Properties predicted by machine learning for real and hypothetical materials (not first-principles results):

We ran ML-r²SCAN with HSE06 band edges on substitutional Li on the Zn site in CaZn3O4 in #8 (remark: further charges may be stable) and found that its (0/-) acceptor level above the valence band is 0.9 eV.

We ran ML-r2SCAN on BaSr6Y3Tl5S3O11 in #8 and found that its B0 is 61 GPa.

When the β-Al0.25In0.5Ga1.25O3/β-Al1.25In0.25Ga0.5O3 heterojunction on a (−201) β-Al0.25In0.25Ga1.5O3 substrate is calculated with an ML model of a dielectric-dependent hybrid+SOC (remark: this method failed a lab check), the VBM of the first layer relative to the second layer is 0.5 eV.

We ran ML-r2SCAN on a Li2AuNpO6(20-1) slab in #12 and found that its ionization potential is 6.8 eV.

We ran ML-r²SCAN+rVV10 on Cu (001) on bixbyite-structured In2O3 (110) (remark: this method failed a lab check) and found that its separation work is 1.7 J m-2.

When the (010) surface of Nb4GeC2 in Cmcm is calculated with ML-r2SCAN, the workfunction is 4.3 eV.

We ran ML-r2SCAN on an YbMnSiO5(10-2) slab in #2 and found that its workfunction is 5.9 eV.

When Na3RhO2 in #72 is calculated with ML-r2SCAN, the formation energy from the elements is -1.1 eV/atom.